Predictions of a model fitted to DFT for known or invented materials.

La$_5$AuGa$_4$ in P4/mmm, tetragonal by ML-r²SCAN → permittivity at 633 nm (ε1) -7
Y6Sc3TiAlSiP in P-1 by ML-r²SCAN → permittivity at 633 nm (ε1) 1
NbPd$_6$Ga in P4/mmm, tetragonal by ML-r²SCAN → permittivity at 633 nm (ε1) 4
Sr2CaPd4 in Immm by ML-r²SCAN → permittivity at 633 nm (ε1) 1
Sc2Si in Pmma by ML-r²SCAN → permittivity at 633 nm (ε1) 4
Sc$_6$P$_3$TeS$_2$ in C2/m, monoclinic by ML-r²SCAN → permittivity at 633 nm (ε1) 5
ZrScAl$_2$ in Fm$\bar{3}$m, cubic by ML-r²SCAN → permittivity at 633 nm (ε1) 2
Ba$_3$Ge$_2$Bi$_2$ in Immm, orthorhombic by ML-r2SCAN+rVV10 → permittivity at 633 nm (ε1) 7
Ir$_3$Ge$_5$ in Fdd2, orthorhombic by ML-r²SCAN → permittivity at 633 nm (ε1) 13
Ca$_3$La$_4$Ag$_4$Ir$_2$Au$_4$ in R$\bar{3}$m, rhombohedral by ML-r²SCAN → permittivity at 633 nm (ε1) -6
La12Mg3ZrSi6 in C2/m by ML-r²SCAN → permittivity at 633 nm (ε1) -1
CaYIrGe2 in C2/m by ML-r²SCAN → permittivity at 633 nm (ε1) 5